# Neural-network predictions for real and hypothetical materials

compound  space group  case  functional  remark  result
R-3m Ca2PI(0001) on C2/c ZrMo2O8(20-1)  -  -  ML-r2SCAN+rVV10  this method failed a lab check  work of separation (WoS) 0.3 J/m2
Y₄AuSb  F4̄3m  -  ML-r2SCAN  -  shear modulus of elasticity 30 GPa
W(110) on Ta3N5(011) (pseudobrookite structure)  -  -  ML-r2SCAN+rVV10 with HSE06 band edges  -  n-type Schottky barrier height 0.3 eV
BiInO₃–PbTi₀.₂₅Hf₀.₇₅O₃ heterointerface, coherently strained to (001)-oriented SrSnO₃  -  -  an ML model of a dielectric-dependent hybrid with spin–orbit coupling  this method failed a lab check  band offset VBM(BiInO₃) − VBM(PbHf₀.₇₅Ti₀.₂₅O₃) -0.1 eV
Ga₀.₃₁₂₅Al₀.₆₈₇₅As–AlP heterointerface, coherently strained to (001)-oriented In₀.₃₁₂₅Al₀.₆₈₇₅P  -  -  ML-HSE06 with spin–orbit coupling  this method failed a lab check  band offset CBM(AlP) − CBM(Al₀.₆₈₇₅Ga₀.₃₁₂₅As) -0.5 eV
ordered Hf₀.₇₅Ti₂.₂₅PN₃  P4mm  -  ML-r2SCAN, quasi-harmonic to first order  -  r2SCAN-calculated average linear thermal expansivity at T = 300 K 7 10⁻⁶/K
Sr₄CaPt₄O₁₁  P1̄  -  ML-r2SCAN  -  conduction-band effective mass 2.5 m_e
SrF₂  Pbcn  (001) surface, from the bulk band edges  ML-r2SCAN  -  ionization potential 7.6 eV